Provenance: each value below was estimated by a machine-learned model emulating the named method, and none was calculated or measured. Some random noise has been added.

When the RhGe/SiGe(110) interface with the In_Si substitutional defect (remark: an idealized interface) is treated with surrogate r2SCAN, the interfacial segregation energy is -1.03 eV.
Turning to the Cu (fcc)/Si(110) interface with the Ta_i defect (remark: an idealized interface), the surrogate r2SCAN interface segregation energy (lowest-energy interface site minus semiconductor bulk site) amounts to about -1.9 eV.
System: substitutional Sb on the Si site in the interfacial region of WC (WC type)/Si(111) (remark: an idealized interface); functional: surrogate r2SCAN; interfacial segregation energy (energy at the preferred interface site, taking the semiconductor interior as zero): -0.9 eV.
Applied to the Ni_i defect at the interface of Ni3Ge on Ge(110) (remark: an idealized interface), surrogate r2SCAN gives the bulk-to-interface segregation energy as about -1.78 eV.
In this work, the segregation energy (best interface site versus semiconductor bulk, negative values favour pile-up) for the Sb-on-Si substitution where Sn meets Si(001) (remark: an idealized interface) at the surrogate r2SCAN level is -1.2 eV.
In the case of a substitutional Be atom placed at the amorphous La0.9Ga0.1O1.5-on-SiGe(001) interface (remark: an idealized interface; a learned potential made the glass), the interface segregation energy from surrogate r2SCAN is -0.5 eV.
